# Predictions of a model fitted to DFT for possibly hypothetical materials (not simulated directly)

When Y4Ag4Te3Se4S (space group P-1) is calculated with ML-r2SCAN, the r2SCAN band gap without spin-orbit coupling is 1.35 eV.
We ran ML-r2SCAN on Mg₂O₇S₂ (space group P1̄) and found that its r2SCAN band gap without spin-orbit coupling is 5.49 eV.
When CsGeLaSe₄ (space group Cm) is calculated with ML-r2SCAN, the r2SCAN band gap without spin-orbit coupling is 2.09 eV.
We ran ML-r2SCAN on BaIn₂Se₄ (space group Cccm) and found that its r2SCAN band gap without spin-orbit coupling is 2.33 eV.
When AlAuMg₂Se₄ (space group I4̄2m) is calculated with ML-r2SCAN, the r2SCAN band gap without spin-orbit coupling is 1.68 eV.
We ran ML-r2SCAN on H₃S₃Y (space group P6₃/m) and found that its r2SCAN band gap without spin-orbit coupling is 2.59 eV.
We ran ML-r2SCAN on Ag₂Li₂O₇PV (space group P2) and found that its r2SCAN band gap without spin-orbit coupling is 2.10 eV.
When Br₅NbRb₂Se (space group I4mm) is calculated with ML-r2SCAN, the r2SCAN band gap without spin-orbit coupling is 1.39 eV.